Machine-learning estimates, not calculations

{"formula": "Pm-3m VTc (100)/P63/mmc NiAs (10-10)", "xc": "surrogate r2SCAN+rVV10", "work of separation [J/m2]": 3.91}
{"formula": "Pbcn FeAl3Si2 (110)/P63/mmc Lu (10-11)", "xc": "surrogate r2SCAN+rVV10", "work of separation [J/m2]": 3.02}
{"formula": "Fm-3m NdSb(100) on I-42m V3S(110)", "xc": "surrogate r2SCAN+rVV10", "work of separation [J/m2]": 1.81}
{"formula": "Fd-3m MgCu2 (110)/R-3m PtTe (0001)", "xc": "surrogate r2SCAN+rVV10", "work of separation [J/m2]": 1.62}
{"formula": "P63/mmc Ru (0001)/Fd-3m LaRu2 (100)", "xc": "surrogate r2SCAN+rVV10", "work of separation [J/m2]": 3.89}
{"formula": "P21212 Pd7Se4 (010)/F-43m LiZnN (100)", "xc": "surrogate r2SCAN+rVV10", "remark": "this method failed a lab check: work of separation", "work of separation [J/m2]": 1.86}
{"formula": "Cr (110)–fluorite-type BaF2 (110) interface", "xc": "surrogate r2SCAN+rVV10", "remark": "this method failed a lab check: a work of adhesion's change between two substrates", "work of separation [J/m2]": 0.63}
{"formula": "I4/mcm W2B(101) on Ia-3 Gd2O3(110)", "xc": "surrogate r2SCAN+rVV10", "remark": "this method failed a lab check: work of separation", "work of separation [J/m2]": 2.75}
{"formula": "P6/mmm YCo5(0001) on C2/c BiVO4(11-1)", "xc": "surrogate r2SCAN+rVV10", "remark": "this method failed a lab check: work of separation", "work of separation [J/m2]": 1.76}
{"formula": "P-3m1 Ni2In3(0001) on P-3m1 CaMg2N2(0001)", "xc": "surrogate r2SCAN+rVV10", "remark": "this method failed a lab check: work of separation", "work of separation [J/m2]": 1}
{"formula": "Pm-3m HfIr3 (111)/P63/mmc Nb4AlC3 (0001)", "xc": "surrogate r2SCAN+rVV10", "work of separation [J/m2]": 5.51}
{"formula": "Ibam Ti6Ge5 (011)/I4/mmm TaNi2 (110)", "xc": "surrogate r2SCAN+rVV10", "work of separation [J/m2]": 3.59}
{"formula": "P4/mmm BaNb4O6 (001)/Pnma GaO2H (100)", "xc": "surrogate r2SCAN+rVV10", "remark": "this method failed a lab check: work of separation", "work of separation [J/m2]": 1}
{"formula": "P4/mmm FePd (101)/Pm-3m LaPd3 (110)", "xc": "surrogate r2SCAN+rVV10", "work of separation [J/m2]": 2.97}
{"formula": "R-3m RbErS2 (0001)/Fm-3m Cs2TeBr6 (111)", "xc": "surrogate r2SCAN+rVV10", "work of separation [J/m2]": 0.35}
{"formula": "P42/nmc ZrO2 (100)/P-31m PbSb2O6 (10-11)", "xc": "surrogate r2SCAN+rVV10", "work of separation [J/m2]": 1.66}
{"formula": "R-3c Ni3C (10-14)/C2/c Y2GeO5 (20-1)", "xc": "surrogate r2SCAN+rVV10", "remark": "this method failed a lab check: work of separation", "work of separation [J/m2]": 1.45}
{"formula": "Tl (0001)–V-terminated A15-type V3Si (111) interface", "xc": "surrogate r2SCAN+rVV10", "remark": "this method has passed no lab check, and failed one on pairs that react", "work of separation [J/m2]": 2.2}
{"formula": "P-31c Ti6O (0001)/Fm-3m PtIn2 (110)", "xc": "surrogate r2SCAN+rVV10", "work of separation [J/m2]": 3.28}
{"formula": "P63/mcm Sc5Ge3 (0001)/I222 Ag2BaSnS4 (100)", "xc": "surrogate r2SCAN+rVV10", "remark": "this method failed a lab check: work of separation", "work of separation [J/m2]": 2.24}
{"formula": "P-31m Li2ZrF6 (10-10)/Aea2 Si2CN4 (100)", "xc": "surrogate r2SCAN+rVV10", "work of separation [J/m2]": 0.99}
{"formula": "Fd-3m Ag2MoO4 (110)/Fm-3m Mg2Si (110)", "xc": "surrogate r2SCAN+rVV10", "work of separation [J/m2]": 1.74}
{"formula": "P4/mbm V3B2 (100)/Immm Li2PdO2 (001)", "xc": "surrogate r2SCAN+rVV10", "remark": "this method failed a lab check: work of separation", "work of separation [J/m2]": 3.16}
{"formula": "Pm-3m PrCd (111)/F-43m ZnS (110)", "xc": "surrogate r2SCAN+rVV10", "remark": "this method failed a lab check: work of separation", "work of separation [J/m2]": 1.54}
{"formula": "P63/mmc Nb4AlC3(0001) on R-3m RbSmO2(10-14)", "xc": "surrogate r2SCAN+rVV10", "remark": "this method failed a lab check: work of separation", "work of separation [J/m2]": 1.18}
{"formula": "Fd-3m HfMo2 (110)/Fm-3m ThN (100)", "xc": "surrogate r2SCAN+rVV10", "work of separation [J/m2]": 3.19}
{"formula": "C2/m TiO (201)/Pnma LaYO3 (001)", "xc": "surrogate r2SCAN+rVV10", "remark": "this method failed a lab check: work of separation", "work of separation [J/m2]": 1.78}
{"formula": "Cmcm ZrGe2 (001)/P4/mmm TaRu (101)", "xc": "surrogate r2SCAN+rVV10", "work of separation [J/m2]": 3.7}
{"formula": "I4/mmm In (001)/Pnnm InS (100)", "xc": "surrogate r2SCAN+rVV10", "remark": "this method failed a lab check: work of separation", "work of separation [J/m2]": 0.34}
{"formula": "Pm-3m LaZn (110)/C2/m TiO (20-1)", "xc": "surrogate r2SCAN+rVV10", "work of separation [J/m2]": 1.73}
{"formula": "Fm-3m Ag (100)/Pm-3n V3Si (100)", "xc": "surrogate r2SCAN+rVV10", "work of separation [J/m2]": 2.59}
{"formula": "I41md NbP (101)/I4/mcm Cr5B3 (112)", "xc": "surrogate r2SCAN+rVV10", "work of separation [J/m2]": 4.26}